| crystal | symmetry | case | functional | change of net moment [μB] |
|---|---|---|---|---|
| VRh2 | Pnma | neutral missing Rh atom, Rh-rich | ML-r2SCAN | 0.02 |
| Ba4Mg9Sb4O6 | P4/nmm | neutral missing Mg atom, Mg-rich | ML-r2SCAN | 0.00 |
| CuAl2Si2O7Cl2 | Pnma | neutral Al vacancy, Al-rich | ML-r2SCAN | 1.00 |
| Rh3GeC | I4/mcm | neutral Ge vacancy, Ge-rich | ML-r2SCAN | -0.01 |
| ZrMo2O8 | Pmn21 | neutral Zr vacancy, Zr-rich | ML-r2SCAN | 1.20 |
| Mg2Ag3F12 | P2_1/c | neutral missing F atom, F-rich | ML-r²SCAN+rVV10 | 0.70 |
| BaTiF6 | P2_1/c | neutral missing F atom, F-rich | ML-r2SCAN | 0.99 |
| CoAl2S4 | I-4 | neutral missing S atom, S-rich | ML-r2SCAN | 0.01 |
| BaCoGe3 | I4mm | neutral missing Ge atom, Ge-rich | ML-r2SCAN | 0.01 |
| Pt2Mg8Au | P-6m2 | neutral missing Pt atom, Pt-rich | ML-r2SCAN | 0.00 |
| Mg6Ga5Sn | Cmmm | neutral Mg vacancy, Mg-rich | ML-r2SCAN | 0.00 |
| Mo2(AsO4)(As2O7) | C2/c | neutral missing As atom, As-rich | ML-r²SCAN+U | 0.79 |